ML estimates for materials that may not exist (not calculations)

Calculations on Mg$_{5}$Ca$_{3}$S$_{8}$ in R$\bar{3}$m with ML-hybrid DFT (HSE06) yield a predicted band gap of 3.8 eV.
Calculations on amorphous Co69Ge17Ba14 oxide with ML-r²SCAN with HSE06's shift (remark: a learned potential made the glass; this method failed a lab check) yield a predicted Tauc gap of 3.9 eV.
With ML-DFT (r2SCAN), we obtain for amorphous SiO2/HfO2 with an oxide layer of 50% W and 50% Tl (remark: a learned potential made the glass; this method failed a lab check; the HfO2 is largely crystalline) a threshold shift of -0.74 V.
With an ML model of a dielectric-dependent hybrid with spin–orbit coupling, we obtain for the interface of LaGa$_{x}$Sc$_{1-x}$O$_{3}$ (x = 0.75) with K$_{x}$Na$_{1-x}$SbO$_{3}$ (x = 0.5), pseudomorphic on LaScO$_{3}$(001) (remark: this method failed a lab check) a hole barrier from the first layer into the second of 0.3 eV.
Calculations on the interface of AgNbO$_{3}$ with Ba$_{x}$Sr$_{1-x}$GeO$_{3}$ (x = 0.5), pseudomorphic on Ba$_{0.5}$Ca$_{0.5}$Hf$_{0.75}$Ge$_{0.25}$O$_{3}$(001) with an ML model of a dielectric-dependent hybrid with spin–orbit coupling (remark: this method failed a lab check) yield a hole barrier from the first layer into the second of 0.4 eV.
Calculations on MoTiS$_{3}$ in P2$_{1}$/m with ML-DFT (r2SCAN) yield a plasma frequency of 2.2 eV.
Calculations on Pa$_{4}$Mg$_{3}$O$_{12}$F$_{2}$ in R$\bar{3}$m with ML-DFT (r2SCAN) yield a bulk modulus of 158 GPa.
Calculations on non-crystalline Lu$_{2}$O$_{3}$-doped WO$_{3}$ (11.7 mol% Lu$_{2}$O$_{3}$) with ML-r²SCAN with HSE06's shift (remark: a learned potential made the glass; this method failed a lab check) yield a predicted Tauc gap of 4.2 eV.
With ML-HSE06 with spin–orbit coupling, we obtain for the interface of Si with Al$_{x}$Ga$_{1-x}$As (x = 0.875), pseudomorphic on Si(110) (remark: this method failed a lab check) an electron barrier from the first layer into the second of 0.1 eV.
With ML-hybrid DFT (HSE06), we obtain for an oxygen-site vacancy in Cd$_{2}$OTe in I$\bar{4}$2d (remark: further charges may be stable) a transition level above valence band (+1/0) of 0.6 eV.
Calculations on Sc3AuSi3 in C2/m with ML-DFT (r2SCAN) yield a bulk modulus of 114 GPa.
Calculations on ZrN(100)/single-layer GeSe with ML-r²SCAN+rVV10 with HSE06 band edges (remark: this method failed a lab check) yield an electron barrier of 0.3 eV.
Calculations on the Ni$_{2}$Ce$_{2}$NaKS$_{6}$ (010) surface in Cmcm with ML-r²SCAN+rVV10 yield an ionization energy of 3.0 eV.
With an ML model of the study of a defect (r²SCAN, against HSE06's band edges, with one trapped carrier's self-interaction removed), we obtain for Si on Al's site in Al8SbAs7 in F-43m (remark: further charges may be stable) a defect's formation energy in mid-gap, under the growth that favours it of 0.5 eV.
Calculations on the AuZn/HfO$_{2}$ interface with ML-DFT (r2SCAN) (remark: a learned potential made the glass; this method failed a lab check) yield an effective work function of 4.0 eV.
With ML-DFT (r2SCAN), we obtain for CaBa$_{2}$As$_{3}$F$_{21}$ in Cm a hole mass of 19 m_e.
Calculations on the interface of InAs with In$_{0.6875}$Ga$_{0.3125}$P$_{0.6875}$Sb$_{0.3125}$, pseudomorphic on AlAs$_{0.55}$Sb$_{0.45}$(001) with ML-HSE06 with spin–orbit coupling (remark: this method failed a lab check) yield a hole barrier from the first layer into the second of -0.1 eV.
Calculations on PdNi$_{2}$Hf$_{3}$ in P4/mmm with ML-DFT (r2SCAN) yield a bulk modulus of 162 GPa.
Calculations on the InNi$_{2}$Co$_{15}$ (010) surface in Cmcm with ML-RPBE yield an adsorption energy of O by RPBE of 0.4 eV.
Calculations on the Pt$_{2}$Sc (311) surface in Fd$\bar{3}$m with ML-DFT (r2SCAN) yield a surface energy of 1.6 J/m2.
With ML-DFT (r2SCAN), we obtain for the Hg$_{2}$Al$_{3}$Be$_{3}$Dy$_{4}$P$_{13}$ (110) surface in Pna2$_{1}$ (remark: 4f levels left out) an ionization energy of 4.7 eV.
With ML-DFT (r2SCAN), we obtain for the crystalline AuTiTa$_{2}$/HfO$_{2}$ interface, with 7 interfacial O atoms per nm² (remark: a learned potential made the glass) a unrelaxed work of separation of 3.2 J/m².
With ML-DFT (r2SCAN), we obtain for a neutral tantalum-site vacancy in TaB$_{2}$ in Pmmn (Ta-rich) a formation energy of 1.4 eV.
With ML-r²SCAN+rVV10, we obtain for Bi$_{4}$BeRa$_{4}$Cs$_{2}$Se$_{12}$ in P$\bar{1}$ a formation energy of -1.3 eV/atom.
With ML-r²SCAN+U, we obtain for the WFeYO$_{6}$ (100) surface in Pna2$_{1}$ (from the bulk band edges) an ionization energy of 7.6 eV.
Calculations on Mg on Zn's site in Zn4V2O9 in P21 (in the growth that favours it most) with ML-r²SCAN with HSE06 band edges (remark: further charges may be stable) yield a formation energy with Fermi level in mid gap of 0.2 eV.
Calculations on BiCa$_{4}$Se$_{7}$ in P$\bar{3}$m1 with ML-r²SCAN+rVV10 yield a predicted band gap of 0.0 eV.
With ML-r²SCAN+rVV10, we obtain for the LiNb$_{2}$Se$_{4}$ bilayer (remark: this method failed a lab check) a work of separation of 0.38 J/m².
Calculations on the Mo$_{7}$V$_{2}$Mg$_{2}$O$_{28}$ (111) surface in Pmmn with ML-DFT (r2SCAN) yield an ionization energy of 8.2 eV.
With ML-DFT (r2SCAN), we obtain for Rh$_{12}$IrMo$_{4}$Co$_{5}$Mn$_{2}$ in P2/m a plasma frequency of 3.3 eV.
Calculations on NbInF$_{3}$ in R$\bar{3}$ with ML-DFT (r2SCAN) yield a predicted band gap of 0.2 eV.
Calculations on the (102) surface of Zr5TiZn4 in P4/mmm with ML-DFT (r2SCAN) yield a work function of 3.9 eV.